Values estimated by a neural network for real and hypothetical materials (not first-principles results).

Compound  Symmetry  System  Functional  Remark  Result
bismuth scandate  Pcca  Bi_Sc  ML-HSE06  further charges may be stable  ε(0/−) − Ev 3.17 eV
Ag2CdHfTe3S  Cm  -  ML-r2SCAN+rVV10  -  me* 0.61 mₑ
a-Ge22Sb21Te57  -  -  ML-r2SCAN+D3  a learned potential made the glass  formation energy 0.02 eV atom⁻¹
Ru5Si3(010) on top of B6As(01-12)  -  -  ML-r2SCAN+rVV10  this method failed a lab check  interface separation energy 3.53 J m⁻²
(01-12) Zn2InSc3Se8 surface  R-3m  from the bulk band edges  ML-HSE06  -  ionisation energy 6.19 eV
a-Nb16Te68S16  -  -  ML-r2SCAN+rVV10  a learned potential made the glass  formation energy -0.16 eV atom⁻¹
Co48Zn25Sc15Fe12 amorphous alloy  -  -  ML-r²SCAN  a learned potential made the glass  formation energy -0.02 eV atom⁻¹
film of Cr(110) on Ca-terminated orthorhombic perovskite-type CaSnO3(010)  -  -  ML-r2SCAN+rVV10 with HSE06 band edges  -  Schottky barrier Φn 0.13 eV
HMg2GaS4  I-42m  S vacancy  ML-DD-RSH-CAM  further charges may be stable  ε(0/−) − Ev 4.40 eV
(10-10) NiHfO3 surface  P63/mmc  -  ML-RPBE  -  Cl adsorption energy (RPBE) -0.22 eV
BiIr3S6  P-31c  -  ML-r²SCAN  -  formation energy per atom -0.45 eV atom⁻¹
(01-18) MgZr3N4 surface  R-3  -  ML-RPBE  -  H adsorption energy (RPBE) -0.06 eV
Fe4Pd5Zr10  R-3m  neutral V_Fe, Fe-rich  ML-r²SCAN  -  E_f 1.04 eV
Ag4MgSi2S7  Cc  V_Si  ML-r2SCAN with HSE06 band edges  further charges may be stable  ε(0/−) − Ev 1.06 eV
Ba2ScRhO6  Fm-3m  -  ML-r²SCAN  -  average linear thermal expansivity at room temperature 9.2 ×10⁻⁶ K⁻¹
CsPr(CO3)2  P-1  Cs_i, in the growth that favours it most  ML-r2SCAN with HSE06 band edges  further charges may be stable  E_form (EF at midgap) 2.30 eV
(110) ordered Cd0.2Zn0.8Te surface  I-4  from the bulk band edges  ML-r2SCAN+rVV10  -  ionisation energy 5.41 eV
SrCuAgAs2  P4/nmm  -  ML-r²SCAN  -  estimated energy band gap 0.00 eV
YCrO3(100)/HfSiO4(110) heterojunction  -  -  ML-r2SCAN+rVV10 with HSE06 band edges  -  valence band offset ΔEv (positive if lower in HfSiO4) 1.36 eV
Pm-3n V3Sb(111) on I41/amd TiO2(112)  -  -  ML-r2SCAN+rVV10 with HSE06 band edges  this method failed a lab check  Schottky barrier Φn 0.21 eV
Ca4Mg3TeO8  R-3m  -  ML-HSE06  -  estimated energy band gap 1.54 eV
AcNiGa3  I4mm  neutral V_Ac, Ac-rich  ML-r²SCAN  -  E_f 4.36 eV
Mo(110)/cubic CdS(110) stack  -  -  ML-r2SCAN+rVV10 with HSE06 band edges  this method failed a lab check  Schottky barrier Φn -0.21 eV
Mn3VIr4Rh8  Fm-3m  -  ML-r²SCAN  -  bulk elastic modulus 259 GPa
VPt/ZrO2 interface  -  -  ML-r²SCAN  a learned potential made the glass; this method failed a lab check  effective work function of the metal on the dielectric 4.27 eV
Al4SnTe4  I-43m  -  ML-r2SCAN+rVV10  -  bulk elastic modulus 34.2 GPa
BeXeF2  C2221  -  ML-r2SCAN+rVV10  -  hole effective mass 1.87 mₑ
amorphous 66HfO2·34TiO2  -  -  ML-r2SCAN+rVV10  a learned potential made the glass  density 7.75 g/cm³
(11-23) Mn2RuIr surface  R32  -  ML-r²SCAN  -  surface formation energy 2.34 J m⁻²
RbTbSe2(0001)/GaAs(110) heterojunction  -  -  ML-r2SCAN+rVV10 with HSE06 band edges  4f levels left out  valence band offset ΔEv (positive if lower in GaAs) 1.15 eV
ZrRhSb  F-43m  Nb on Sb's site  ML-HSE06  further charges may be stable  ε(+/0) − Ev 0.09 eV
ordered Mg2.5Zn0.5Sb2  P-1  -  ML-r²SCAN  -  me* 0.30 mₑ